crystal  space group  theory  result
La2AgPd5S8  Pm-3m  ML-r2SCAN meta-GGA  ε″ (interband, 3 eV) 9.7
TaC2H6OCl5  P3  ML-HSE06 hybrid DFT  predicted Eg^SOC 4.14 eV
Te16H10V2TiS  P-1  ML-r²SCAN + SOC  r2SCAN band gap with spin-orbit coupling 0.46 eV